Surrogate-model predictions

We ran ML-estimated r²SCAN+rVV10 on orthorhombic PbBr₂(100) with a cubic Ni₃Si(100) overlayer (remark: this method failed a lab check: work of separation) and found that its work of separation is 1.1 J/m².
When hexagonal Nb₂AlC(101̄0) with a hexagonal Cd(101̄1) overlayer is calculated with ML-estimated r²SCAN+rVV10, the work of separation is 2 J/m².
When P-3m1 Tm2O2S(0001) on I41/amd TbVO4(100) is calculated with ML-estimated r²SCAN+rVV10, the work of separation is 1 J/m².
When cubic Sr₃SnO(100) with a hexagonal Re(0001) overlayer is calculated with ML-estimated r²SCAN+rVV10, the work of separation is 2.1 J/m².
When Pm-3m ScPd3(110) on Fd-3m MgAl2O4(100) is calculated with ML-estimated r²SCAN+rVV10 (remark: this method failed a lab check: work of separation), the work of separation is 2.6 J/m².
We ran ML-estimated r²SCAN+rVV10 on tetragonal SrTiN₂(001) with a tetragonal NbGa₃(001) overlayer (remark: this method failed a lab check: work of separation) and found that its work of separation is 1.7 J/m².
We ran ML-estimated r²SCAN+rVV10 on Pm-3m Ti3InN(111) on P4/mmm BaNb4O6(001) and found that its work of separation is 2.3 J/m².
When rhombohedral KNdS₂(0001) with a cubic Cu(110) overlayer is calculated with ML-estimated r²SCAN+rVV10 (remark: this method failed a lab check: work of separation), the work of separation is 0.4 J/m².
We ran ML-estimated r²SCAN+rVV10 on hexagonal InGaO₃(101̄2) with a tetragonal In(001) overlayer (remark: this method failed a lab check: work of separation) and found that its work of separation is 1.2 J/m².
We ran ML-estimated r²SCAN+rVV10 on hexagonal WSe₂(0001) with an orthorhombic Hf₃AlN(010) overlayer (remark: this method failed a lab check: work of separation) and found that its work of separation is 1.5 J/m².
We ran ML-estimated r²SCAN+rVV10 on I4/m Hf5Te4(110) on Fm-3m BaF2(110) (remark: this method failed a lab check: work of separation) and found that its work of separation is 0.7 J/m².
We ran ML-estimated r²SCAN+rVV10 on P63/mcm Hf5Al3N(10-10) on P63/mcm Hf5Si3(10-10) and found that its work of separation is 4.4 J/m².
When hexagonal CdSe(112̄0) with a cubic K₂Se(110) overlayer is calculated with ML-estimated r²SCAN+rVV10, the work of separation is 0.5 J/m².
When Fm-3m HfN(100) on P63/m PrBr3(11-20) is calculated with ML-estimated r²SCAN+rVV10 (remark: this method failed a lab check: work of separation), the work of separation is 0.6 J/m².
When tetragonal SeO₂(100) with a hexagonal GaN(112̄0) overlayer is calculated with ML-estimated r²SCAN+rVV10, the work of separation is 0.6 J/m².
We ran ML-estimated r²SCAN+rVV10 on rhombohedral KNdS₂(0001) with a hexagonal Zr(101̄0) overlayer (remark: this method failed a lab check: work of separation) and found that its work of separation is 0.4 J/m².
When cubic CuAu₃(111) with a cubic LaPt₂(111) overlayer is calculated with ML-estimated r²SCAN+rVV10, the work of separation is 2.9 J/m².
When cubic ErAs(100) with a monoclinic Co₂Al₉(001) overlayer is calculated with ML-estimated r²SCAN+rVV10, the work of separation is 1.8 J/m².
We ran ML-estimated r²SCAN+rVV10 on cubic C(111) with an orthorhombic PtGe(001) overlayer (remark: this method failed a lab check: work of separation) and found that its work of separation is 3.4 J/m².
When cubic CaTe(100) with an orthorhombic TiB(210) overlayer is calculated with ML-estimated r²SCAN+rVV10 (remark: this method failed a lab check: work of separation), the work of separation is 1.3 J/m².
We ran ML-estimated r²SCAN+rVV10 on cubic GdSb(100) with a cubic YSe(100) overlayer and found that its work of separation is 1.2 J/m².
When monoclinic TaSb₂(001) with a cubic ErMg(100) overlayer is calculated with ML-estimated r²SCAN+rVV10, the work of separation is 3.1 J/m².
When Cmcm ScSi(010) on Pbam Ru5Si3(010) is calculated with ML-estimated r²SCAN+rVV10, the work of separation is 4 J/m².
We ran ML-estimated r²SCAN+rVV10 on hexagonal HfB₂(112̄0) with a tetragonal TiAl₃(001) overlayer and found that its work of separation is 4.2 J/m².
When rhombohedral RbTmS₂(0001) with a hexagonal VB₂(101̄1) overlayer is calculated with ML-estimated r²SCAN+rVV10 (remark: this method failed a lab check: work of separation), the work of separation is 0.4 J/m².
We ran ML-estimated r²SCAN+rVV10 on orthorhombic MgTe₂O₅(010) with a monoclinic Pt₆Si₅(001) overlayer (remark: this method failed a lab check: work of separation) and found that its work of separation is 1.2 J/m².
When cubic RuAl(110) with a hexagonal LaGa₂(101̄2) overlayer is calculated with ML-estimated r²SCAN+rVV10, the work of separation is 3 J/m².
When hexagonal BaTiSi₃O₉(0001) with a tetragonal Sn(100) overlayer is calculated with ML-estimated r²SCAN+rVV10 (remark: this method failed a lab check: work of separation), the work of separation is 1 J/m².
We ran ML-estimated r²SCAN+rVV10 on tetragonal Mo₅Ge₃(110) with a monoclinic MoO₂(101̄) overlayer and found that its work of separation is 2.6 J/m².
When cubic GaAs(100) with a cubic Pt(110) overlayer is calculated with ML-estimated r²SCAN+rVV10 (remark: this method failed a lab check: work of separation), the work of separation is 3.1 J/m².
We ran ML-estimated r²SCAN+rVV10 on hexagonal Zr₅Si₃(101̄0) with an orthorhombic NiB(110) overlayer and found that its work of separation is 4 J/m².
We ran ML-estimated r²SCAN+rVV10 on Ca(001)/YF₃(111) (remark: this method failed a lab check: a work of adhesion's change between two substrates) and found that its work of separation is 1 J/m².